However they are worded, all statements below give machine-learned estimates of the named method's results, not calculations or measurements. Some random noise has been added.

We consider a defect pair of a Ti interstitial and a H substitutional on C in 3C-SiC (F-43m), for which the estimated DFT-HSE06 binding energy Eb (neutral defects, energy released on pairing) is about 3.83 eV.
The short answer is that the estimated DFT-r2SCAN relaxed work of separation (cost per unit area of detaching the film, with the impurity on the more favourable face) for the CoAl (110)/tungsten carbide-structured TaN (10-10) boundary decorated with 4.0 atoms of Si per square nanometre (remark: not checked against measurements) is 1.0 J/m2.
With estimated DFT-HSE06, the pairing energy (neutral pair from neutral constituents, positive = bound) for a nearest-neighbor Ag(Ga)–Hᵢ pair in GaInO₄Zn (P2/m, modeled as an ordered alloy) is 2.49 eV.
The estimated DFT-HSE06 number for the pair binding energy for neutral pair from neutral constituents (> 0 is attractive) of a Br_Ge-S_i pair in germanium (Ge) is 2.2 eV.
This section concerns a tungsten–silicon defect pair (W(i)–Si(Sn)) in tetragonal SnO, whose binding energy (energy released on pairing) for neutral defects in estimated DFT-HSE06 is about -1.1 eV.
The estimated DFT-r2SCAN data give the minimum segregation energy (interface minus semiconductor interior, at the most favourable site) for an interstitial Cl atom placed at the WSi2-on-SiGe (100) interface (remark: an idealized interface) as -3.7 eV.
Using estimated DFT-r2SCAN, we find that the dopant segregation energy for Se on the Si sublattice at an interface site in the a-HfO2/Si3Ge (001) stack (remark: an idealized interface; a learned potential made the glass) is -1.4 eV.
